The following values are all machine-learning estimates of the named functional's results, rather than calculations or measurements. Some random noise has been added.

For the interstitial trapping energy (energy before capture minus energy after, neutral charge states throughout) of the complex formed when Zr at an interstitial site joins a vacancy decorated with three Al on adjacent substitutional sites in germanium, ML-HSE06 yields 1.9 eV.
The ML-HSE06 functional places the neutral-state binding energy for interstitial Pt and Ni substituting for Ge in adjacent positions in the germanium lattice at 1.2 eV.
For reference, the ML-HSE06 neutral binding energy (referenced to the two isolated neutral defects, positive if pairing is favoured) for SiGe (F-43m) containing a single H atom replacing Ge and the Ni interstitial as nearest neighbours is 3.5 eV.
ML-HSE06 puts the total binding energy (fully separated minus clustered, neutral charge states throughout) for a complex of one vacancy and two Bi and two Al on adjoining lattice sites in Ge (Fd-3m) at 4.1 eV.
ML-HSE06 | Ta at a site normally held by Ge and substitutional Li on the Ge site side by side in germanium | binding energy (energy released when two neutral defects form a neutral pair) | about 2.1 eV
The table lists the ML-HSE06 complex binding energy (sum of the two neutral formation energies minus that of the neutral pair) for the nearest-neighbour pair of Li at a site normally held by Ge and one Zn atom in place of a host Ge atom in SiGe, ordered as zinc blende (the real alloy is random) as 0.6 eV.
Based on ML-HSE06, the neutral-pair binding energy (positive when the pair is more stable than its separate neutral parts) for a single F interstitial next to Sr occupying one Si site in SiGe, ordered as zinc blende (the real alloy is random) is estimated at 2.0 eV.
The predicted complex binding energy (sum of the two neutral formation energies minus that of the neutral pair) for the H_i defect in the first coordination shell of the Ru_Ge substitutional defect in SiGe, using ML-HSE06, is 1.87 eV.
The trap binding energy (last interstitial only, all species neutral, positive if trapped) that ML-HSE06 assigns to the complex formed when Ag at an interstitial site joins the vacancy-dopant cluster SV in silicon is 3.9 eV.
